Ag(111)/1L-ZrNCl by ML-r2SCAN+rVV10 with HSE06 band edges (remark: this method failed a lab check) => electron barrier 0.1 eV
NbN(100)/1L-WSSe (Se side down) by ML-r2SCAN+rVV10 with HSE06 band edges (remark: this method failed a lab check) => electron barrier 0.3 eV
In(101)/1L-WSi2N4 by ML-r2SCAN+rVV10 with HSE06 band edges (remark: this method failed a lab check) => electron barrier 0.8 eV
Nb2CS2/1L-HfSe2 by ML-r2SCAN+rVV10 with HSE06 band edges (remark: this method failed a lab check) => electron barrier 0.9 eV
NbC(100)/1L-α-In2Se3 (octahedral In down) by ML-r2SCAN+rVV10 with HSE06 band edges (remark: this method failed a lab check) => electron barrier -0.5 eV
AuIn2(111)/1L-BiOBr by ML-r2SCAN+rVV10 with HSE06 band edges (remark: this method failed a lab check) => electron barrier -0.4 eV
IrO2(110)/1L-PtS2 by ML-r2SCAN+rVV10 with HSE06 band edges (remark: this method failed a lab check) => electron barrier 1.4 eV
monolayer h-BN on Ru(0001) by ML-r2SCAN+rVV10 with HSE06 band edges (remark: this method failed a lab check) => electron barrier 2.9 eV